## (010)-oriented NbYC₄ surface in C2/c, No. 15
ML-r2SCAN+U results
specific surface energy: 1.17 J/m2

## Ga(010) on a BaSO₄(100) (baryte type) substrate
ML-r2SCAN+rVV10 results
remark: this method failed a lab check
ideal work of separation: 0.40 J/m2

## Pt(001) on a C(0001) (graphite structure) substrate
ML-r2SCAN+rVV10 results
remark: this method failed a lab check
ideal work of separation: 0.61 J/m2

## SrMg2P2 in P-3m1
ML-r²SCAN results
isotopically pure average lattice thermal conductivity at 300 K (r2SCAN, BTE): 8.2 W m-1 K-1

## VH₂ contact on Si(110), with interfacial Au
ML-r2SCAN with HSE06 band edges results
remark: this method failed a lab check
Ec − EF at the interface: 0.45 eV

## NaLaO2 in R-3m, (10-14) surface
ML-r2SCAN+rVV10 results
ionisation energy: 4.12 eV

## GaEr in Pmc2₁, No. 26
ML-r2SCAN+rVV10 results
ħω_p: 3.14 eV

## amorphous Sb42La33Sc15Al10 oxide
an ML model of a learned potential results
density ρ: 5.00 g/cm³

## amorphous Ti₀.₈₅Al₀.₁₅O₀.₇₈₉N₀.₇₅₈
ML-r2SCAN with HSE06's shift results
remark: a learned potential made the glass; this method failed a lab check
predicted optical band gap (Tauc): 2.98 eV

## amorphous Sb86Mg14 oxynitride with 30% N
an ML model of a learned potential results
density ρ: 5.02 g/cm³

## VSi₂ contact on AlGaN₂(101̄0)
ML-r²SCAN results
specific interfacial energy: 2.07 J/m2

## SnCdCu₂Se₃S in Cm, No. 8, Fe at the Cd position
ML-HSE06 results
remark: further charges may be stable
E(0/-) - E_VBM: 1.04 eV

## As2Se3 in Iba2, N on Se's site
ML-HSE06 results
remark: further charges may be stable
E(0/-) - E_VBM: 0.50 eV

## Ru₃Sr₄S₁₀ in Cmce, No. 64
ML-r²SCAN results
remark: without LO-TO splitting
ω_max(Γ): 421 cm^-1

## La (lanthanum) in P6₃/mmc, No. 194, palladium dissolved at low concentration
ML-r²SCAN results
enthalpy of dissolution of the solute from its elemental form: -0.85 eV

## (100)-oriented AlZnAgY surface in F4̄3m, No. 216
ML-RPBE results
C adsorption energy (RPBE): 2.32 eV

## Al₇CaSr₈B₇O₃₁ in Pccn, No. 56
ML-HSE06 results
predicted electronic band gap: 4.58 eV

## TiScZrYGe₄ in Pm, No. 6
ML-r²SCAN results
modulus of rigidity: 63 GPa

## junction between KₓNa₁₋ₓSbO₃ (x = 0.5) and BiInO₃, (001) orientation, at the in-plane lattice constant of CaTiO₃
an ML model of a dielectric-dependent hybrid + SOC results
remark: this method failed a lab check
conduction band offset (BiInO₃ relative to K₀.₅Na₀.₅SbO₃): 2.36 eV

## (100)-oriented C₉H₁₀BF₃N₃P surface in P2₁, No. 4
ML-r²SCAN results
ionisation energy: 5.56 eV

## junction between GaAs₁₋ₓPₓ (x = 0.625) and GaAs, (001) orientation, at the in-plane lattice constant of GaP
ML-HSE06 + SOC results
remark: this method failed a lab check
conduction band offset (GaAs relative to GaAs₀.₃₇₅P₀.₆₂₅): -0.09 eV

## ordered MgBr₀.₅Cl₁.₅ in R3̄m, No. 166, Al at the Mg position
ML-r2SCAN+rVV10 with HSE06 band edges results
remark: further charges may be stable
E(0/-) - E_VBM: 5.21 eV

## amorphous 31.6Al₂O₃·44.1SiO₂·15.4Y₂O₃·8.8SrO
an ML model of a learned potential results
density ρ: 3.33 g/cm³

## BiGa₂LaCaBaO₈ in P1̄, No. 2, Zr at the La position
ML-DD-RSH-CAM results
remark: further charges may be stable
E(+/0) - E_VBM: 4.43 eV

## DyPSe₃ in P2₁2₁2₁, No. 19
ML-r2SCAN+rVV10 results
ΔEf: -1.11 eV atom⁻¹

## NbPd6Ag5 in P-3m1
ML-r²SCAN results
ħω_p: 3.82 eV

## amorphous Mo51Zr41La8 oxynitride with 27% N
ML-r2SCAN+rVV10 results
remark: a learned potential made the glass
formation energy E_f: -2.55 eV atom⁻¹

## film of Ti₅Si₃(101̄0) on AgGaS₂(110), coincidence cell 2
ML-r2SCAN+rVV10 results
remark: this method failed a lab check
ideal work of separation: 2.81 J/m2

## UAcBa₂O₆ in Cmm2, No. 35
ML-r2SCAN+U results
predicted electronic band gap: 2.50 eV

## (101)-oriented Zr₄YN₄ surface in C2/m, No. 12
ML-r2SCAN+rVV10 results
E_vac − EF: 2.70 eV

## Mn3TeO8 in Cmc21
ML-r2SCAN+U results
modulus of rigidity: 68 GPa

## V₃B₄(001) on top of Ba₂ZnN₂(001)
ML-r2SCAN+rVV10 with HSE06 band edges results
remark: this method failed a lab check
Ec − EF at the interface: 0.09 eV